The numbers that follow are not calculations or measurements: all are machine-learned estimates of what the specified method would give. Some random noise has been added.

In ML-HSE06, the binding energy of the added interstitial associated with diamond cubic Si (Fd-3m) containing an interstitial Na atom attached to the dopant-decorated vacancy N3V (remark: all defects neutral) is 3.96 eV.
The association energy for neutral pair from neutral constituents (positive if bound) for an interstitial Cu atom next to an interstitial Ni atom in anatase (titanium(IV) oxide), according to ML-HSE06, is -0.02 eV.
For the interface segregation energy of Bi at a site normally held by Si at the plane of contact between NiGe (MnP type) and SiGe(110) (remark: an idealized interface), ML-r2SCAN yields -2.0 eV.
Method: ML-HSE06; property: E<sub>b</sub> (neutral defects, isolated defects minus complex); structure: a F-on-S substitution neighboring an Au-on-W substitution in tungstenite (tungsten(IV) sulfide) (#194); value: 1.9 eV.
In the ML-r2SCAN description of F at an interstitial site at the interface of ZrGe₂ on Ge(100) (remark: an idealized interface), the segregation energy (dopant energy at the best interface site minus that inside the semiconductor) is -1.7 eV.
Q: What is the ML-r2SCAN relaxed separation energy per unit area for a film of Bi(0001) on GaN(10-10) with H at 3.0 atoms per nm² at the interface (remark: not checked against measurements)? A: 0.34 J/m^2.
If ML-r2SCAN is used for a film of Ir(001) on Nb₂C(01-11) with F at an areal density of 7.9 nm^-2 at the interface (remark: not checked against measurements), the resulting work of adhesion (energy per area to part the interface into relaxed surfaces, leaving the impurity where the energy is lower) is 0.39 J/m^2.
The table lists the ML-HSE06 neutral-state binding energy for 1L WS₂ with a single Se atom replacing S sitting right next to a single Zr adatom as 0.3 eV.
The ML-HSE06 functional places the binding energy (positive if they attract) (between neutral defects) for the O–Zn complex (O(i)–Zn(Si)) in 4H-silicon carbide at 1.55 eV.
ML-r2SCAN puts the dopant segregation energy (best interface site relative to the semiconductor interior, negative if the interface is preferred) for the B-on-Si substitution at the boundary between Si(110) and a film of YB₁₂ (remark: an idealized interface) at about -0.01 eV.
For the relaxed work of separation (impurity left on the energetically preferred surface) of a film of Ag(111) on N-terminated Ta₂N(11-21) with 6.9e14 Cl atoms per square centimetre at the interface (remark: not checked against measurements), ML-r2SCAN yields about 0.1 J/m^2.
When one Zn atom in an interstitial position at the junction of Re and Si(110) (remark: an idealized interface) is treated with ML-r2SCAN, the dopant segregation energy (positive if the dopant prefers the semiconductor interior to every interface site) is about -1.9 eV.
For H on O's site next to Re on Ti's site in anatase TiO2 (I41/amd), we find the ML-HSE06 binding energy for neutral defects (positive means attraction) to be about 0.34 eV.
The ML-r2SCAN value of the segregation energy (final minus initial energy as the dopant leaves the semiconductor interior for the best interface site) for one Na atom in an interstitial position at the boundary between Ge(111) and a film of YIn₃ (relaxed from COD 1539399) (remark: an idealized interface) is -0.3 eV.
Checked the ML-r2SCAN film-substrate work of separation (including relaxation, with the impurity remaining on the surface where it is more stable) for Ag(111) on W₂C(111) with 7.1e14 F atoms per square centimetre between them (remark: not checked against measurements) and got 0.3 J/m^2.
Estimated binding energy E_b (positive = bound) for neutral defects for a bromine–aluminum defect pair (Br_Si–Alᵢ) in zinc blende Si₀.₅Ge₀.₅ (ordered arrangement of the alloy atoms) (ML-HSE06): 2.71 eV.
The relaxed work of separation for W(110) bonded to B-terminated HfB₂(0001) with 0.42 ML of F in between (remark: not checked against measurements), according to ML-r2SCAN, is 1.1 J/m^2.
